Surrogate-model predictions for real and hypothetical materials (not calculations).

Within ML-DFT-r2SCAN, crystalline OsTa on top of a-HfO$_{2}$, interfacial oxygen 7 nm⁻² (remark: a learned potential made the glass; this method failed a lab check) is found to have an effective work function of 4.53 eV.
Ta$_{3}$Mn on top of a-Al$_{2}$O$_{3}$, interfacial oxygen 4.5 nm⁻² was studied in ML-DFT-r2SCAN (remark: a learned potential made the glass; this method failed a lab check), where its effective work function equals 4.13 eV.
Cu$_{3}$Ru on top of a-ZrO$_{2}$, interfacial oxygen 7 nm⁻² was studied in ML-DFT-r2SCAN (remark: a learned potential made the glass; this method failed a lab check), where its effective work function equals 5.31 eV.
largely disordered Ni$_{3}$Sr on top of a-Al$_{2}$O$_{3}$, interfacial oxygen 4.5 nm⁻² was studied in ML-DFT-r2SCAN (remark: a learned potential made the glass; this method failed a lab check), where its effective work function equals 3.58 eV.
Within ML-DFT-r2SCAN, largely disordered Sr on amorphous Al2O3 (remark: a learned potential made the glass; this method failed a lab check) is found to have an effective work function of 3.17 eV.
crystalline Ta$_{3}$AuC$_{4}$ on top of a-HfO$_{2}$, interfacial oxygen 4.5 nm⁻² was studied in ML-DFT-r2SCAN (remark: a learned potential made the glass; this method failed a lab check), where its effective work function equals 4.11 eV.
largely disordered NiZr on top of a-HfO$_{2}$, interfacial oxygen 4.5 nm⁻² was studied in ML-DFT-r2SCAN (remark: a learned potential made the glass; this method failed a lab check), where its effective work function equals 3.72 eV.
largely disordered HfRu on top of a-ZrO$_{2}$, interfacial oxygen 2 nm⁻² was studied in ML-DFT-r2SCAN (remark: a learned potential made the glass; this method failed a lab check), where its effective work function equals 3.69 eV.
Within ML-DFT-r2SCAN, Rh$_{3}$Sr on top of a-Al$_{2}$O$_{3}$ (remark: a learned potential made the glass; this method failed a lab check) is found to have an effective work function of 3.53 eV.
Within ML-DFT-r2SCAN, Ta$_{3}$Be on top of a-Al$_{2}$O$_{3}$ (remark: a learned potential made the glass; this method failed a lab check) is found to have an effective work function of 3.89 eV.
Within ML-DFT-r2SCAN, crystalline ScZr on amorphous SiO2 (remark: a learned potential made the glass; this method failed a lab check) is found to have an effective work function of 3.40 eV.
Within ML-DFT-r2SCAN, NiGa3 on amorphous HfSiO4 (remark: a learned potential made the glass; this method failed a lab check) is found to have an effective work function of 4.28 eV.
largely disordered LuTi on top of a-ZrO$_{2}$ was studied in ML-DFT-r2SCAN (remark: a learned potential made the glass; this method failed a lab check), where its effective work function equals 3.51 eV.
Within ML-DFT-r2SCAN, largely disordered PdTi on top of a-ZrO$_{2}$, interfacial oxygen 2 nm⁻² (remark: a learned potential made the glass; this method failed a lab check) is found to have an effective work function of 3.71 eV.
crystalline TaZrN$_{2}$ on top of a-Al$_{2}$O$_{3}$ was studied in ML-DFT-r2SCAN (remark: a learned potential made the glass; this method failed a lab check), where its effective work function equals 4.53 eV.
largely disordered TiTl on top of a-ZrO$_{2}$, interfacial oxygen 4.5 nm⁻² was studied in ML-DFT-r2SCAN (remark: a learned potential made the glass; this method failed a lab check), where its effective work function equals 3.73 eV.
ReNb on amorphous SiO2 was studied in ML-DFT-r2SCAN (remark: a learned potential made the glass; this method failed a lab check), where its effective work function equals 3.91 eV.
crystalline Ag$_{3}$Pt on top of a-Al$_{2}$O$_{3}$, interfacial oxygen 4.5 nm⁻² was studied in ML-DFT-r2SCAN (remark: a learned potential made the glass; this method failed a lab check), where its effective work function equals 6.22 eV.
Within ML-DFT-r2SCAN, Ag3Ti on amorphous Al2O3 (remark: a learned potential made the glass; this method failed a lab check) is found to have an effective work function of 3.98 eV.
Within ML-DFT-r2SCAN, La$_{3}$Si on top of a-Al$_{2}$O$_{3}$, interfacial oxygen 7 nm⁻² (remark: a learned potential made the glass; this method failed a lab check) is found to have an effective work function of 3.14 eV.
crystalline Ti$_{3}$IrC$_{4}$ on top of a-ZrO$_{2}$ was studied in ML-DFT-r2SCAN (remark: a learned potential made the glass; this method failed a lab check), where its effective work function equals 4.44 eV.
Within ML-DFT-r2SCAN, largely disordered PbRu on top of a-Al$_{2}$O$_{3}$ (remark: a learned potential made the glass; this method failed a lab check) is found to have an effective work function of 4.13 eV.
Within ML-DFT-r2SCAN, crystalline Zr$_{3}$Tl on top of a-Al$_{2}$O$_{3}$ (remark: a learned potential made the glass; this method failed a lab check) is found to have an effective work function of 3.70 eV.
Within ML-DFT-r2SCAN, Al$_{3}$W on top of a-Al$_{2}$O$_{3}$, interfacial oxygen 4.5 nm⁻² (remark: a learned potential made the glass; this method failed a lab check) is found to have an effective work function of 3.76 eV.
Within ML-DFT-r2SCAN, CuTc on amorphous HfO2 with 4.5 O/nm² between them (remark: a learned potential made the glass; this method failed a lab check) is found to have an effective work function of 4.85 eV.
Rh$_{3}$Sb on top of a-ZrO$_{2}$ was studied in ML-DFT-r2SCAN (remark: a learned potential made the glass; this method failed a lab check), where its effective work function equals 4.65 eV.
crystalline W$_{3}$TiN$_{4}$ on top of a-Al$_{2}$O$_{3}$, interfacial oxygen 2 nm⁻² was studied in ML-DFT-r2SCAN (remark: a learned potential made the glass; this method failed a lab check), where its effective work function equals 4.16 eV.
Within ML-DFT-r2SCAN, Pt$_{3}$Sb on top of a-ZrO$_{2}$ (remark: a learned potential made the glass; this method failed a lab check) is found to have an effective work function of 4.85 eV.
Nb$_{3}$Mo on top of a-HfSiO$_{4}$ was studied in ML-DFT-r2SCAN (remark: a learned potential made the glass; this method failed a lab check), where its effective work function equals 4.08 eV.
Within ML-DFT-r2SCAN, PbRe on top of a-SiO$_{2}$ (remark: a learned potential made the glass; this method failed a lab check) is found to have an effective work function of 3.92 eV.
Rh$_{3}$Pd on top of a-ZrO$_{2}$ was studied in ML-DFT-r2SCAN (remark: a learned potential made the glass; this method failed a lab check), where its effective work function equals 4.79 eV.
Within ML-DFT-r2SCAN, Cr on amorphous HfSiO4 (remark: a learned potential made the glass; this method failed a lab check) is found to have an effective work function of 4.20 eV.